Estimates, from a fitted model

Columns: ML-estimated heat conductivity [W m⁻¹ K⁻¹]; ML-estimated volume per atom [Å³/atom]; ML-estimated Debye θ [K]; ML-estimated indentation hardness [GPa]
Y₂Pd₂O₇: 5.9, 11.71, 503, 13.2
Na₄SiS₄: 1.30, 22.1, 300, 1.35
CsI₀.₉₅Cl₀.₀₅: 0.86, 47.2, 125, 0.175
Co2.87Fe0.13Sn2S2 [R-3m]: 2.26, 15.66, 339, 5.4
Rb₃PS₄: 0.85, 30.1, 169, 0.91
In₂AlN₃ [F4̄3m, no. 216]: 25.4, 13.53, 482, 10.6
BaZn(GeO₃)₂: 2.23, 14.11, 373, 6.2
RhCo₂Sn₄: 8.9, 17.88, 293, 5.2
Gd2.88Ba0.12Fe5O12 [Ia-3d]: 4.45, 12.16, 495, 10.9
Tb₀.₁₅Dy₀.₈₅P₄W: 7.0, 16.89, 445, 8.2
KTb(WO4)2: 2.85, 13.29, 317, 4.37
Zn₀.₉₃Cd₀.₀₇S: 8.1, 20.2, 331, 2.03
CsY(MoO₄)₂: 2.36, 17.12, 264, 3.57
InAl₃N₄: 20.1, 11.52, 693, 13.6
Nd₅(SiSb)₂: 1.98, 28.0, 246, 4.03
Sc0.93Yb0.07BO3: 14.3, 10.30, 665, 7.9
Ho₂CoGe₂: 2.13, 19.41, 327, 6.3
KYCr2Se8: 1.18, 25.2, 193, 2.45
Ga₂ZnBr₈ [C2/m, no. 12]: 0.81, 32.1, 133, 0.77
KAlTe₂: 1.21, 32.5, 172, 1.02
BiB0.01Sb0.99Se3: 0.55, 27.5, 165, 0.86
Ca3BP3: 3.36, 22.1, 361, 4.16
Sr₂CaAs₂: 1.89, 31.0, 242, 2.58
In₄Bi₂Se₉ [P2₁/m, no. 11]: 0.67, 27.0, 177, 1.38